crystal  space group  system  method  remark  result
amorphous Si0.55Mg0.45O1.55  -  -  ML-DFT (r2SCAN)  a learned potential made the glass  formation energy per atom -2.92 eV/atom
Li2ZnSiSe4  I-4  (310) surface  ML-DFT (r2SCAN)  -  surface energy per unit area 0.53 J m-2
Ga7Al3  Cmmm  (010) surface  ML-DFT (r2SCAN)  -  work function Φ 4.35 eV
Al (111)/1L-α-In2Se3 (octahedral In down)  -  -  ML-r2SCAN+rVV10 with HSE06 band edges  this method failed a lab check  n-type Schottky barrier -0.44 eV
CaCo4(TeO3)4Br2  C2/c, no. 15  Te and Co on each other's sites, charge: 0  ML-r2SCAN+U  -  swap energy ΔE_swap for two nearby atoms 2.71 eV
Sr3Tc gate on amorphous ZrO2  -  -  ML-DFT (r2SCAN)  a learned potential made the glass; this method failed a lab check  effective workfunction Φ_eff 3.54 eV
Ca3MgAl2Si7O21  P-1, no. 2  -  ML-DFT (r2SCAN)  -  electron band mass 0.48 m0
Hf3Sc2AlZn3B2Pb2  P21/m, no. 11  -  ML-DFT (r2SCAN)  -  G-modulus 58 GPa